Approximate values from a learned model for known or invented materials.

With ML-HSE06, we obtain for rhombohedral Al31PdO48 [R3] an optical permittivity ε_opt of 3.38.